Estimates for ideal, clean interfaces

| formula | functional | remark | work of separation [J/m²] |
|---|---|---|---|
| Os (0001)/Sc3InN (111) interface | ML-r2SCAN+rVV10 | - | 4.4 |
| Hf2Si (211)/SrF2 (111) interface | ML-r2SCAN+rVV10 | this method failed a lab check: work of separation | 1 |
| SrPd2 (100)/HfSiS (001) interface | ML-r2SCAN+rVV10 | - | 1.4 |
| ZrAl3 (101)/Mo3B2 (201) interface | ML-r2SCAN+rVV10 | - | 3.6 |
| MnPd (110)/BaZrO3 (110) interface | ML-r2SCAN+rVV10 | this method failed a lab check: work of separation | 1.3 |
| TaRu (111)/NbIr (100) interface | ML-r2SCAN+rVV10 | - | 6.1 |
| Pm-3m BaNbO3(100) on P-4m2 AlInP2(001) [zincblende (100)] | ML-r2SCAN+rVV10 | this method failed a lab check: work of separation | 1.5 |
| interface between Ce (111) and AlN (10−10) (wurtzite structure) | ML-r2SCAN+rVV10 | this method failed its lab check | 2.4 |
| HoTl (110)/LiTa3O8 (110) interface | ML-r2SCAN+rVV10 | this method failed a lab check: work of separation | 1.9 |
| interface between Ni (111) and NaTaO3 (010) (orthorhombic perovskite structure) | ML-r2SCAN+rVV10 | this method failed a lab check: a work of adhesion's change between two substrates | 0.8 |
| Ti5Se4 (100)/CaZn2P2 (0001) interface | ML-r2SCAN+rVV10 | this method failed a lab check: work of separation | 0.5 |
| interface between Al (111) and CaMoO4 (112) (scheelite structure) | ML-r2SCAN+rVV10 | this method failed a lab check: a work of adhesion's change between two substrates | 0.6 |
| AuZn (110)/TiRe (100) interface | ML-r2SCAN+rVV10 | - | 3.6 |
| Ni(001) on LaOCl(001) (matlockite structure) | ML-r2SCAN+rVV10 | this method failed a lab check: a work of adhesion's change between two substrates | 0.8 |
| SrMg (100)/SnSe (100) (Pnma) interface | ML-r2SCAN+rVV10 | this method failed a lab check: work of separation | 1.3 |
| interface between Ti (0001) and MoN (10−11) (δ-MoN structure) | ML-r2SCAN+rVV10 | this method has passed no lab check, and failed one on pairs that react | 5.4 |
| CuCl (110)/ScAuSn (110) interface | ML-r2SCAN+rVV10 | - | 1.3 |
| Ag (111)/K (110) interface | ML-r2SCAN+rVV10 | - | 0.9 |
| interface between Au (111) and V2C (111) (ζ-Fe2N structure) | ML-r2SCAN+rVV10 | this method has passed no lab check, and failed one on pairs that react | 2.9 |
| Pd2B (101)/MoC (10-10) interface | ML-r2SCAN+rVV10 | - | 3.4 |
| Pt5Se4 (001)/Pd (100) interface | ML-r2SCAN+rVV10 | - | 2.3 |
| interface between Co (0001) and BaO-terminated BaTiO3 (001) (cubic perovskite structure) | ML-r2SCAN+rVV10 | this method failed a lab check: a work of adhesion's change between two substrates | 0.8 |
| ScGe (111)/Nb4N5 (100) interface | ML-r2SCAN+rVV10 | - | 2 |
| Li (111)/LiPd (10-11) interface | ML-r2SCAN+rVV10 | - | 1.5 |